Surrogate-model predictions

1. Fm-3m Ir(110) on Fd-3m NdMg2(111): ML-estimated r2SCAN+rVV10 separation work 4.5 J/m^2
2. Ba2In2O5(100) [Ima2] with a CuCrO2(01-12) [R-3m] overlayer: ML-estimated r2SCAN+rVV10 separation work 1.8 J/m^2
3. Pd2B(010) [Pnnm] with a TiRu(110) [Pm-3m] overlayer: ML-estimated r2SCAN+rVV10 separation work 3.6 J/m^2
4. Ca(110) [Fm-3m] with a CoGe2(111) [Cmce] overlayer: ML-estimated r2SCAN+rVV10 separation work 2.4 J/m^2
5. LiGa(110) [Fd-3m] with a Co2FeSi(110) [Fm-3m] overlayer: ML-estimated r2SCAN+rVV10 separation work 2.7 J/m^2
6. SrCl2(110) [Fm-3m] with a Cu(111) [Fm-3m] overlayer: ML-estimated r2SCAN+rVV10 (remark: this method failed a lab check: work of separation) separation work 0.5 J/m^2
7. Ni2Si(100) [Pnma] with a Ni(100) [Fm-3m] overlayer: ML-estimated r2SCAN+rVV10 separation work 4.3 J/m^2
8. HfIr3(111) [Pm-3m] with a TiAl(110) [P4/mmm] overlayer: ML-estimated r2SCAN+rVV10 separation work 4.7 J/m^2